- triclinic Rb$_{2}$Li$_{2}$SiO$_{4}$ (No. 2): ML-DFT-r2SCAN mean lattice thermal conductivity with one isotope of each element at 300 K by the Boltzmann equation in r2SCAN 1.37 W/(m K)
- monoclinic SrFe(AsO$_{4}$)F$_{2}$ (No. 14), 300 K: ML-r2SCAN+U isotopically pure lattice thermal conductivity 1.56 W/(m K)
- orthorhombic SrInAlO$_{4}$ (No. 62), temperature: 300: ML-DFT-r2SCAN mean lattice thermal conductivity with one isotope of each element at 300 K by the Boltzmann equation in r2SCAN 7.1 W/(m K)
- triclinic K$_{2}$Be$_{2}$Ag$_{2}$SnGeS$_{8}$ (No. 2), 300 K: ML-r2SCAN+rVV10 isotopically pure lattice thermal conductivity 0.61 W/(m K)
- triclinic BaSrGdNbO$_{6}$ (No. 2), 300 K: ML-DFT-r2SCAN isotopically pure lattice thermal conductivity 1.60 W/(m K)
- orthorhombic KMg$_{4}$P$_{3}$ (No. 71): ML-r2SCAN+rVV10 mean lattice thermal conductivity with one isotope of each element at 300 K by the Boltzmann equation in r2SCAN 2.76 W/(m K)
- cubic SY$_{2}$O$_{4}$ (No. 227), 300 K: ML-DFT-r2SCAN isotopically pure lattice thermal conductivity 6.2 W/(m K)
- monoclinic Rb$_{3}$Cd$_{2}$F$_{7}$ (No. 12): ML-r2SCAN+rVV10 mean lattice thermal conductivity with one isotope of each element at 300 K by the Boltzmann equation in r2SCAN 1.07 W/(m K)